These calculated values have been blurred a little, so none is exact.

When the Ge-site B impurity in the amorphous overlayer of Ti₀.₃₃(Si,Ge)0.67/Si₀.₅Ge₀.₅ contact sample #4 (site #5, neighbors Ti ×3, Ge ×2, Si ×1) is treated with approximate HSE06 + SOC, the segregation energy ΔE_seg vs. bulk is -0.1 eV.
With exchange and correlation described by approximate HSE06 + SOC, the segregation energy ΔE_seg vs. bulk for Sb_Ge at the a-Ti₀.₅₀(Si,Ge)0.50/Si₀.₅Ge₀.₅ interface (wide sample 9, plane 2, site 7, neighbors: 1 Ti, 2 Ge, 1 Si) is -1.58 eV.
The approximate HSE06 + SOC result for the segregation energy ΔE_seg vs. bulk of P_Si on the film side of the a-Ti₀.₆₂(Si,Ge)0.38/Si₀.₅Ge₀.₅ interface (sample 1, site 3, coordination: 5 Ti + 2 Ge) is about -1.48 eV.
The segregation energy ΔE_seg vs. bulk for the Sn_Si defect at film site 4 of Si/a-Ti₀.₅₀Si₀.₅₀ interface sample 3 (coordination environment: 7 Ti, 3 Si), according to approximate r2SCAN (VASP, relaxed), is 1.18 eV.
The table lists the approximate r2SCAN (VASP, relaxed) segregation energy ΔE_seg vs. bulk for the indium impurity occupying silicon site 1 in plane 3, surrounded by 4 Si, at an amorphous Ti₀.₃₃Si₀.₆₇ contact on silicon (sample 2) as -0.26 eV.
In the case of the aluminum impurity occupying silicon site 1 in plane 3, surrounded by 4 Si, at an amorphous Ti₀.₅₀Si₀.₅₀ contact on silicon (sample 14) (remark: the film changed), the segregation energy ΔE_seg vs. bulk from approximate HSE06 + SOC is about -1.62 eV.
When Sb in a void of the film (site 2, with 3 Ti and 6 Si as neighbours) at a contact of amorphous Ti0.50Si0.50 on Si, sample 1 is treated with approximate HSE06 + SOC, the segregation energy ΔE_seg vs. bulk is about -0.47 eV.
With exchange and correlation described by approximate r2SCAN (VASP, relaxed), the segregation energy ΔE_seg vs. bulk for B for Si in plane 4 (site 8, with 4 Si as neighbours) at a contact of amorphous Ti0.50Si0.50 on Si, wide sample 7 is -0.3 eV.
Modelling the S-on-Ge defect in atomic layer 3 (site 8, next to 3 Ge and 1 Si atoms) of the Si₀.₅Ge₀.₅/amorphous Ti₀.₅₀(Si,Ge)0.50 junction, wide sample 1 with approximate r2SCAN (VASP, relaxed), one finds that the segregation energy ΔE_seg vs. bulk is -1.68 eV.
Our approximate HSE06 + SOC estimate of the segregation energy ΔE_seg vs. bulk for the phosphorus impurity occupying silicon site 1 in plane 4, surrounded by 4 Si, at an amorphous Pt₀.₅₀Si₀.₅₀ contact on silicon (sample 3) is -1.1 eV.
The segregation energy ΔE_seg vs. bulk that approximate r2SCAN (VASP, relaxed) assigns to B_Si at the a-Ti₀.₅₀(Si,Ge)0.50/Si₀.₅Ge₀.₅ interface (sample 3, plane 2, site 1, coordinated by 4 Si) is -0.14 eV.
The table lists the approximate HSE06 + SOC segregation energy ΔE_seg vs. bulk for the As-for-Si substitution in layer 2 of a-Ti₀.₅₀Si₀.₅₀/Si interface sample 17 (site 4, NN: 3 Ti + 3 Si) as -0.7 eV.
As for the arsenic impurity occupying silicon site 1 in plane 5, surrounded by 4 Si, at an amorphous Ti₀.₅₀Si₀.₅₀ contact on silicon (sample 11), the segregation energy ΔE_seg vs. bulk with approximate r2SCAN (VASP, relaxed) comes out at -0.19 eV.
For a system consisting of B for Si in plane 1 (site 3, with 1 Ti and 4 Si as neighbours) at a contact of amorphous Ti0.33Si0.67 on Si, sample 3, the approximate r2SCAN (VASP, relaxed) segregation energy ΔE_seg vs. bulk is -0.53 eV.
With the approximate HSE06 + SOC functional, the segregation energy ΔE_seg vs. bulk for substitutional S on Si site 8 of plane 4, with 4 Si nearest neighbors, in wide sample 7 of an amorphous Ti₀.₅₀Si₀.₅₀ contact to Si works out to -1.16 eV.
The table lists the approximate r2SCAN (VASP, unrelaxed, k points: 4) segregation energy ΔE_seg vs. bulk for the Ge-site P impurity in an a-Ti₀.₅₀(Si,Ge)0.50 film contacting Si₀.₅Ge₀.₅ (site 3 of sample 11, coordination shell of 1 Ti and 3 Ge) as about -0.81 eV.
If you need the segregation energy ΔE_seg vs. bulk for the antimony impurity occupying silicon site 1 in plane 3, surrounded by 4 Si, at an amorphous Ti₀.₅₀Si₀.₅₀ contact on silicon (sample 17), approximate r2SCAN (VASP, unrelaxed, cells: 4, spin orbit: False) gives about -0.29 eV.
